| crystal | space group | case | functional | remark | result |
|---|---|---|---|---|---|
| amorphous Ti0.7Al0.3O1.13N0.48 on GaN | - | - | ML-r2SCAN with hybrid band edges | a learned potential made the glass; this method failed a lab check | conduction band offset (Ti<sub>0.7</sub>Al<sub>0.3</sub>O<sub>1.13</sub>N<sub>0.48</sub> relative to GaN) 0.4 eV |
| Ta<sub>8</sub>Zr<sub>13</sub>Nb<sub>6</sub>N<sub>27</sub> | Fm-3m, no. 225 | neutral V<sub>N</sub> center, N-rich | ML-r²SCAN | - | formation energy E<sub>f</sub> 0.0 eV |
| C16H22O10Pb2 | P-1 | - | ML-r²SCAN | - | shear modulus 8 GPa |
| amorphous Al<sub>2</sub>O<sub>3</sub>-La<sub>2</sub>O<sub>3</sub>-Sc<sub>2</sub>O<sub>3</sub> (22 mol% La<sub>2</sub>O<sub>3</sub> and 12 mol% Sc<sub>2</sub>O<sub>3</sub>, balance Al<sub>2</sub>O<sub>3</sub>) | - | - | ML-r²SCAN | a learned potential made the glass | predicted gap with tail states 4.2 eV |
| amorphous Ta29Y38B33 | - | - | ML-r²SCAN | a learned potential made the glass | formation energy E<sub>f</sub> -0.1 eV per atom |
| InP<sub>3</sub>/Ga<sub>2</sub>AsP(001) contact | - | - | ML-r2SCAN with HSE06 band edges | this method failed a lab check | barrier height Φ<sub>Bn</sub> 1.1 eV |
| GaN | P6<sub>3</sub>mc, no. 186 | Pt<sub>Ga</sub> center | an ML model of the study of a defect (r2SCAN, against HSE06's band edges) | further charges may be stable | defect formation energy E<sub>f</sub> (E<sub>F</sub> at midgap, most favorable chemical potentials) 7.0 eV |
| amorphous Al<sub>2</sub>O<sub>3</sub>-Na<sub>2</sub>O-SiO<sub>2</sub> (molar ratio 31:24:45) | - | - | ML-r2SCAN with HSE06's shift | a learned potential made the glass; this method failed a lab check | predicted Tauc band gap 5.6 eV |